Learned estimates of DFT results for materials that may not exist (not simulated directly)

monolayer PtSe2 on 1T-TaSe2; ML-r²SCAN+rVV10 with HSE06 band edges (remark: this method failed a lab check); electron barrier: 0.86 eV
1L bismuth telluride supported on ruthenium(11-20); ML-r²SCAN+rVV10 with HSE06 band edges (remark: this method failed a lab check); electron barrier: -0.52 eV
1L WSi$_2$N$_4$ supported on nickel disilicide (111); ML-r²SCAN+rVV10 with HSE06 band edges (remark: this method failed a lab check); electron barrier: 1.47 eV
1L zirconium triselenide supported on thallium(10-10); ML-r²SCAN+rVV10 with HSE06 band edges (remark: this method failed a lab check); electron barrier: 0.38 eV
monolayer HfS2 on Mg(0001); ML-r²SCAN+rVV10 with HSE06 band edges (remark: this method failed a lab check); electron barrier: 0.26 eV
1L α-In$_2$Se$_3$ (tetrahedral indium down) supported on tungsten(100); ML-r²SCAN+rVV10 with HSE06 band edges (remark: this method failed a lab check); electron barrier: 0.40 eV
monolayer α-In2Se3 (tetrahedral In down) on TiC(100); ML-r²SCAN+rVV10 with HSE06 band edges (remark: this method failed a lab check); electron barrier: 0.55 eV
1L phosphorene supported on palladium(110); ML-r²SCAN+rVV10 with HSE06 band edges (remark: this method failed a lab check); electron barrier: 0.59 eV
1L indium monoselenide supported on vanadium ditelluride; ML-r²SCAN+rVV10 with HSE06 band edges (remark: this method failed a lab check); electron barrier: 0.78 eV
1L h-BN supported on niobium carbide (100); ML-r²SCAN+rVV10 with HSE06 band edges (remark: this method failed a lab check); electron barrier: 2.13 eV
monolayer MoS2 on NbS2; ML-r²SCAN+rVV10 with HSE06 band edges (remark: this method failed a lab check); electron barrier: 1.74 eV
1L α-In$_2$Se$_3$ (tetrahedral indium down) supported on tantalum disulfide; ML-r²SCAN+rVV10 with HSE06 band edges (remark: this method failed a lab check); electron barrier: 1.38 eV
1L WSSe (S side down) supported on copper(110); ML-r²SCAN+rVV10 with HSE06 band edges (remark: this method failed a lab check); electron barrier: 0.42 eV
1L tin monosulfide supported on ruthenium(0001); ML-r²SCAN+rVV10 with HSE06 band edges (remark: this method failed a lab check); electron barrier: 0.82 eV
1L gallium telluride supported on cobalt disilicide (111); ML-r²SCAN+rVV10 with HSE06 band edges (remark: this method failed a lab check); electron barrier: 1.27 eV
1L gallium telluride supported on nickel(111); ML-r²SCAN+rVV10 with HSE06 band edges (remark: this method failed a lab check); electron barrier: 0.70 eV
1L titanium trisulfide supported on tantalum carbide (100); ML-r²SCAN+rVV10 with HSE06 band edges (remark: this method failed a lab check); electron barrier: 0.10 eV
1L h-BN supported on zirconium carbide (100); ML-r²SCAN+rVV10 with HSE06 band edges (remark: this method failed a lab check); electron barrier: 2.40 eV
1L WSi$_2$N$_4$ supported on tantalum carbide (100); ML-r²SCAN+rVV10 with HSE06 band edges (remark: this method failed a lab check); electron barrier: 0.39 eV
monolayer MoSSe (Se side down) on Sn(100); ML-r²SCAN+rVV10 with HSE06 band edges (remark: this method failed a lab check); electron barrier: 0.84 eV
1L tin monoxide supported on rhodium(111); ML-r²SCAN+rVV10 with HSE06 band edges (remark: this method failed a lab check); electron barrier: 1.81 eV
1L MoSi$_2$N$_4$ supported on nickel(111); ML-r²SCAN+rVV10 with HSE06 band edges (remark: this method failed a lab check); electron barrier: 0.23 eV
1L gallium(II) sulfide supported on rhenium(10-10); ML-r²SCAN+rVV10 with HSE06 band edges (remark: this method failed a lab check); electron barrier: 0.89 eV
1L lead iodide supported on ruthenium aluminide (110); ML-r²SCAN+rVV10 with HSE06 band edges (remark: this method failed a lab check); electron barrier: 0.72 eV
1L antimonene supported on molybdenum(111); ML-r²SCAN+rVV10 with HSE06 band edges (remark: this method failed a lab check); electron barrier: 1.03 eV
1L bismuth oxyiodide supported on tin(101); ML-r²SCAN+rVV10 with HSE06 band edges (remark: this method failed a lab check); electron barrier: -0.37 eV
1L WSi$_2$N$_4$ supported on arsenic(0001); ML-r²SCAN+rVV10 with HSE06 band edges (remark: this method failed a lab check); electron barrier: 1.50 eV
1L tin selenide supported on tungsten disilicide (110); ML-r²SCAN+rVV10 with HSE06 band edges (remark: this method failed a lab check); electron barrier: 0.58 eV
monolayer BiOI on NbSe2; ML-r²SCAN+rVV10 with HSE06 band edges (remark: this method failed a lab check); electron barrier: 0.89 eV
1L germanium selenide supported on graphite; ML-r²SCAN+rVV10 with HSE06 band edges (remark: this method failed a lab check); electron barrier: 1.40 eV
1L MoSi$_2$N$_4$ supported on tantalum nitride (100); ML-r²SCAN+rVV10 with HSE06 band edges (remark: this method failed a lab check); electron barrier: -0.15 eV
1L WSSe (Se side down) supported on rhodium(111); ML-r²SCAN+rVV10 with HSE06 band edges (remark: this method failed a lab check); electron barrier: 1.14 eV